Rough figures, taken from calculations and perturbed at random

crystal  space group  system  functional  result
monoclinic zirconium dioxide  P2_1/c  Ti–Si complex (Ti_Zr–Si_Zr)  approximate hybrid DFT (HSE06)  (0/1+) level's depth below the conduction band minimum 4.75 eV
HfO2 (hafnia)  Pca2_1  Ti–Si complex (Ti_Hf–Si_Hf)  approximate hybrid DFT (HSE06)  (2−/1−) level's depth below the conduction band minimum 1.1 eV